# Properties predicted by machine learning for real and hypothetical materials (not simulated directly)

[ML-r²SCAN+rVV10 with HSE06 band edges] orthorhombic Ba1 Cu1 S3 Y1 in Cmcm, no. 63, substitutional F on the S site, optimal growth conditions for forming the defect (remark: further charges may be stable): formation energy with the Fermi level at midgap = 1.24 eV
[an ML model of the study of a defect (r²SCAN, against HSE06's band edges)] BaSrGa2B2C4 in I4/mcm, interstitial H (remark: further charges may be stable): ΔHf of the defect at EF = E_VBM + Eg/2 in its most favorable growth limit = 0.49 eV
[ML-r²SCAN with HSE06 band edges] orthorhombic Mo2 N5 Y1 in Cmce, no. 64, interstitial Mo, optimal growth conditions for forming the defect (remark: further charges may be stable): formation energy with the Fermi level at midgap = 1.07 eV
[ML-r²SCAN with HSE06 band edges] cubic Fe1 Ru1 Si1 Ti1 in F-43m, no. 216, substitutional P on the Si site, optimal growth conditions for forming the defect (remark: further charges may be stable): formation energy with the Fermi level at midgap = 1.81 eV
[ML-r²SCAN+rVV10 with HSE06 band edges] SrAl2Te2S2 in R-3m, Te on S's site, in the growth that favours it most (remark: further charges may be stable): formation energy with the Fermi level at midgap = 0.22 eV
[ML-r²SCAN+rVV10 with HSE06 band edges] monoclinic Cd3 Se2 Te1 in Cc, no. 9, substitutional Dy on the Cd site, optimal growth conditions for forming the defect (remark: further charges may be stable): formation energy with the Fermi level at midgap = 0.74 eV
[an ML model of the study of a defect (r²SCAN, against HSE06's band edges)] hexagonal InAs (indium monoarsenide) in P63mc, no. 186, substitutional Pd on the In site (remark: further charges may be stable): ΔHf of the defect at EF = E_VBM + Eg/2 in its most favorable growth limit = 2.21 eV
[ML-r²SCAN with HSE06 band edges] rhombohedral Dy1 K1 Te2 in R-3m, no. 166, substitutional Co on the Te site, optimal growth conditions for forming the defect (remark: further charges may be stable): formation energy with the Fermi level at midgap = 2.44 eV
[ML-r²SCAN with HSE06 band edges] monoclinic CoCl2·2H2O in C2/m, no. 12, interstitial O, optimal growth conditions for forming the defect (remark: further charges may be stable): formation energy with the Fermi level at midgap = 1.71 eV
[an ML model of the study of a defect (r²SCAN, against HSE06's band edges)] orthorhombic FeTe2 (iron ditelluride) in Pnnm, no. 58, substitutional Pt on the Fe site (remark: further charges may be stable): ΔHf of the defect at EF = E_VBM + Eg/2 in its most favorable growth limit = 0.99 eV
[ML-r²SCAN with HSE06 band edges] orthorhombic As1 Mg1 in Pbca, no. 61, Mg monovacancy, optimal growth conditions for forming the defect (remark: further charges may be stable): formation energy with the Fermi level at midgap = 1.47 eV
[ML-r²SCAN with HSE06 band edges] monoclinic Mg4 O5 Sr1 in C2/m, no. 12, interstitial Sr, optimal growth conditions for forming the defect (remark: further charges may be stable): formation energy with the Fermi level at midgap = 5.61 eV
[ML-r²SCAN with HSE06 band edges] Hg2As3P in C2, Pd on P's site, in the growth that favours it most (remark: further charges may be stable): formation energy with the Fermi level at midgap = 1.61 eV
[an ML model of the study of a defect (r²SCAN, against HSE06's band edges)] monoclinic monocalcium gallate, substitutional F on the O site (remark: further charges may be stable): ΔHf of the defect at EF = E_VBM + Eg/2 in its most favorable growth limit = 0.07 eV
[ML-r²SCAN with HSE06 band edges] orthorhombic Pd3 Se8 Sn2 in Pbam, no. 55, Sn monovacancy, optimal growth conditions for forming the defect (remark: further charges may be stable): formation energy with the Fermi level at midgap = 1.83 eV
[ML-r²SCAN with HSE06 band edges] orthorhombic N2 Se1 Ti2 in Immm, no. 71, H interstitial, optimal growth conditions for forming the defect (remark: further charges may be stable): formation energy with the Fermi level at midgap = 0.60 eV